Compound; Symmetry; System; Functional; net magnetic moment change Δμ [Bohr magnetons]
CaP4O10; Pmm2, #25; neutral phosphorus monovacancy (V_P), at the P-rich extreme; ML-r2SCAN+U; 1.07